Output of a DFT surrogate.

Calculations on the NaVP2S6 (110) surface in Fdd2 (from the bulk band edges) with ML-DFT-HSE06 yield an ionization energy of 6.85 eV.